Estimated by a model fitted to DFT

Substitutional Sc on the Hf sublattice paired with interstitial Na in monoclinic HfO2 was studied in estimated HSE06 (remark: shallow levels aren't counted), where its ε(+1/0) referenced to the valence band edge equals 0.32 eV.

Within ML-estimated HSE06, the As_Si-Ni_Si pair in 4H-SiC is found to have a fixed-charge binding energy for As_Si(+1) + Ni_Si(0) → As_Si–Ni_Si(+1) of 0.04 eV.

Within estimated HSE06, the Mn_Ga-P_N complex in wurtzite GaN (P63mc) is found to have a Fermi-level-dependent binding energy at the conduction band's bottom of 0.12 eV.

Within surrogate HSE06, La on Al's site next to interstitial Fe in α-Al2O3 is found to have an energy gain upon La_Al(0) + Fe_i(+2) → La_Al–Fe_i(+2) of 0.45 eV.